Neural-network predictions for materials that may not exist (not first-principles results)

At the ML-r²SCANh level, NaGaH4 [I41/amd] shows a formation energy of -0.16 eV/atom. At the ML-r²SCAN+rVV10 level, a (001)-oriented InSbTe surface [C2/c] (from the bulk band edges) shows an ionization energy of 5.09 eV. According to ML-HSE06+SOC, the interface of In0.0625Ga0.9375As0.6875P0.3125 with Al0.8125Ga0.1875As (substrate: GaP(001)) (remark: this method failed a lab check) has a hole barrier from the first layer into the second of 0.34 eV. At the ML-r²SCAN level, the (012) surface of ReBe(CN2)2 [I212121] shows an ionization energy of 5.40 eV.